A fitted model's guesses for real and hypothetical materials:

We ran ML-r²SCAN+rVV10 with HSE06 band edges on brownmillerite Ba₂In₂O₅(100) on a rhombohedral RbLaS₂(10-14) substrate and found that its VBM of Ba₂In₂O₅ relative to RbLaS₂ is 0.70 eV.
When P42/mnm CoF2(100) on R-3m CdCl2(0001) is calculated with ML-r²SCAN+rVV10 with HSE06 band edges, the VBM of CoF₂ relative to CdCl₂ is 0.82 eV.
We ran ML-r²SCAN+rVV10 with HSE06 band edges on cubic SrS(100) on an orthorhombic Sr₂Ta₂O₇(010) substrate and found that its VBM of SrS relative to Sr₂Ta₂O₇ is 2.36 eV.
We ran ML-r²SCAN+rVV10 with HSE06 band edges on P42/mnm MgF2(110) on R-3m RbHoSe2(10-14) (remark: 4f levels left out) and found that its VBM of MgF₂ relative to RbHoSe₂ is -5.85 eV.
When rhombohedral CaSnF₆(01-12) on a monoclinic La₂Si₂O₇(001) substrate is calculated with ML-r²SCAN+rVV10 with HSE06 band edges, the VBM of CaSnF₆ relative to La₂Si₂O₇ is -3.13 eV.
When Fm-3m PbS(100) on I4/mmm BaO2(001) is calculated with ML-r²SCAN+rVV10 with HSE06 band edges, the VBM of PbS relative to BaO₂ is 1.64 eV.
When ferroelectric orthorhombic ZrO₂(110) on an orthorhombic AgCuS(110) substrate, fit 2 is calculated with ML-r²SCAN+rVV10 with HSE06 band edges, the VBM of ZrO₂ relative to AgCuS is -2.96 eV.
When orthorhombic PbZrO₃(100) on an orthorhombic SiS₂(010) substrate is calculated with ML-r²SCAN+rVV10 with HSE06 band edges, the VBM of PbZrO₃ relative to SiS₂ is 1.69 eV.
When rhombohedral RbLuSe₂(10-11) on a cubic BAs(111)B substrate is calculated with ML-r²SCAN+rVV10 with HSE06 band edges, the VBM of RbLuSe₂ relative to BAs is -1.28 eV.
We ran ML-r²SCAN+rVV10 with HSE06 band edges on orthorhombic Ag₂O₃(010) on a cubic BaTiO₃(110) substrate and found that its VBM of Ag₂O₃ relative to BaTiO₃ is -0.09 eV.
We ran ML-r²SCAN+rVV10 with HSE06 band edges on α-Ge₃N₄(10-10) on an orthorhombic BaSiO₃(001) substrate and found that its VBM of Ge₃N₄ relative to BaSiO₃ is 1.90 eV.
We ran ML-r²SCAN+rVV10 with HSE06 band edges on monoclinic CaGa₄O₇(100) on a triclinic HfZrO₄(001) [baddeleyite (001)] substrate and found that its VBM of CaGa₄O₇ relative to HfZrO₄ is 0.19 eV.
When rhombohedral RbLuO₂(10-14) on a rhombohedral BiFeO₃(11-20) substrate is calculated with ML-r²SCAN+rVV10 with HSE06 band edges, the VBM of RbLuO₂ relative to BiFeO₃ is 0.01 eV.
When rhombohedral GaF₃(01-12) on a tetragonal Ba₂HfS₄(001) substrate is calculated with ML-r²SCAN+rVV10 with HSE06 band edges, the VBM of GaF₃ relative to Ba₂HfS₄ is -5.02 eV.
When defect chalcopyrite ZnAl₂Te₄(100) on a cubic MgSe(100) substrate is calculated with ML-r²SCAN+rVV10 with HSE06 band edges, the VBM of ZnAl₂Te₄ relative to MgSe is -0.94 eV.
We ran ML-r²SCAN+rVV10 with HSE06 band edges on c-BN(110) on a rhombohedral KErS₂(0001) substrate (remark: 4f levels left out) and found that its VBM of BN relative to KErS₂ is -4.09 eV.